Calculated results with some random noise added

Formula; Symmetry; Case; Method; Remark; Result
Al2O3; R-3c; Ge migration by the vacancy mechanism, corundum, on Al's site, paired with a vacancy of Al, charge -2; approximate r2SCAN; -; migration barrier (within the (0 0 1) plane) 2.45 eV
Ge; Fd-3m; C_Ge bound to a nearest-neighbour Ge vacancy with charge 0, diamond-cubic; approximate r2SCAN; "The final single points moved r2SCAN's barrier by -0.16 eV, so it depends on the k-points, or on which electronic state a run finds; At the lowest form or the saddle a carrier is only weakly bound, and spreads over much of the supercell"; kinetic barrier to long-range diffusion (in all three dimensions) 2.05 eV
W; -; Cu_W bound to a nearest-neighbour W vacancy, bcc; approximate r2SCAN; -; activation energy for migration (in all three dimensions) 2.04 eV
InGaAs2; P-4m2; interstitial iron diffusion, ordered zinc-blende, charge +1, unpaired electrons: 3; approximate r2SCAN; The search reached its limit of time before it had tried every likely hop, so a lower path is likelier than usual; energy barrier for diffusion (excluding formation) (within the (0 0 1) plane) 0.69 eV
tetragonal SrTiO3; -; F interstitial [-1]; approximate r2SCAN; -; migration energy (within the (1 1 0) plane) 0.8 eV
YOF; -; H interstitial [+1], rhombohedral; approximate HSE06; -; energy barrier for diffusion (excluding formation) (within the (0 0 1) plane) 0.27 eV
diamond; -; Fe on interstitial sites in charge state 0, unpaired electrons: 2; approximate r2SCAN; -; activation energy for migration (in all three dimensions) 0.85 eV
ZnS; -; Ga_int^+3, zinc-blende; approximate r2SCAN; -; activation energy for migration (in all three dimensions) 1.87 eV
BeO; -; Li_Be–V_Be pair in the -3 charge state, wurtzite; approximate HSE06; The guest and the vacancy have formal charges of one sign, so they may repel, and be kept together only by the definition; migration barrier (within the (0 0 1) plane) 1.23 eV
TaC; Fm-3m; Re_Ta with a neighbouring V_Ta, rock-salt; approximate r2SCAN; The lowest form has the vacancy as far from the guest as the definition allows, so they may repel, and be kept together only by the definition; rate-limiting migration barrier (in all three dimensions) 4.73 eV
zinc-blende GaP; -; mobile interstitial Ag in charge state +1; approximate r2SCAN; -; diffusion barrier (in all three dimensions) 0.5 eV
In2O3; -; +1 state of N on the O site paired with a O vacancy, bixbyite; approximate r2SCAN; -; energy barrier for diffusion (excluding formation) (in all three dimensions) 0.93 eV
ZrO2; P21/c; Au migration by the interstitial mechanism, monoclinic, charge -1; approximate r2SCAN; The r2SCAN search in 96 sites also met a path whose top is at only about 1.3 eV; rate-limiting migration barrier (within the (1 0 0) plane) 2.49 eV